# Surrogate-model predictions for possibly hypothetical materials

We ran ML-HSE on a Pm_In center in AgCd2InS4 [I-42m, No. 121] (remark: further charges may be stable; 4f levels left out) and found that its (1+/0) defect level above the top of the valence band is 0.01 eV. When a Zn_Sc center in ZnSc2O4 [Cmcm, No. 63] is calculated with ML-DD-RSH-CAM (remark: further charges may be stable), the (1+/0) defect level above the top of the valence band is 0.93 eV. We ran ML-HSE on an Al_Mg center in BaMg2O3 [Immm, No. 71] (remark: further charges may be stable) and found that its (1+/0) defect level above the top of the valence band is 4.68 eV. When a P_As center in FeAsP [Pmn2_1, No. 31] is calculated with ML-HSE (remark: further charges may be stable), the (1+/0) defect level above the top of the valence band is 0.43 eV. We ran ML-HSE on a F_Se center in Cu2CdSiTe2Se2 [Fmm2, No. 42] (remark: further charges may be stable) and found that its (1+/0) defect level above the top of the valence band is 1.20 eV. When Tm substituting for Ag in SnZnAg₂S₄ [#82] is calculated with ML-r2SCAN with HSE06 band edges (remark: further charges may be stable; 4f levels left out), the (1+/0) defect level above the top of the valence band is 1.47 eV. We ran ML-DD-RSH-CAM on S vacancy in Tl4Ga2S3O6 [P-1] (remark: further charges may be stable) and found that its (1+/0) defect level above the top of the valence band is 1.60 eV. When a F_O center in RbClO4 [I4_1/a, No. 88] is calculated with ML-r2SCAN with HSE06 band edges (remark: further charges may be stable), the (1+/0) defect level above the top of the valence band is 2.74 eV. We ran ML-DD-RSH-CAM on a H_i center in BaZrS3 [Pnma, No. 62] (remark: further charges may be stable) and found that its (1+/0) defect level above the top of the valence band is 2.00 eV. When N on O's site in Pb4SeSO8F4 [P21] is calculated with ML-r2SCAN with HSE06 band edges (remark: further charges may be stable), the (1+/0) defect level above the top of the valence band is 0.78 eV. We ran ML-r2SCAN with HSE06 band edges on N on O's site in SrMgO2 [I41/amd] (remark: further charges may be stable) and found that its (1+/0) defect level above the top of the valence band is 1.23 eV. We ran ML-DD-RSH-CAM on a V_N center in Mg2PaN3 [Immm, No. 71] (remark: further charges may be stable) and found that its (1+/0) defect level above the top of the valence band is 2.70 eV. We ran ML-r2SCAN+rVV10 with HSE06 band edges on an O_Bi center in BaMg2Bi2 [P-3m1, No. 164] (remark: further charges may be stable) and found that its (1+/0) defect level above the top of the valence band is 0.60 eV. When an Al_Zn center in Ca3Cu2Zn2As4 [P-3m1, No. 164] is calculated with ML-r2SCAN with HSE06 band edges (remark: further charges may be stable), the (1+/0) defect level above the top of the valence band is 0.65 eV. We ran ML-HSE on a Cl_S center in Cu2WS4 [I-42m, No. 121] (remark: further charges may be stable) and found that its (1+/0) defect level above the top of the valence band is 1.31 eV. When a V_Sn center in Ta2RuPdSn2 [I-42d, No. 122] is calculated with ML-DD-RSH-CAM (remark: further charges may be stable), the (1+/0) defect level above the top of the valence band is 0.48 eV.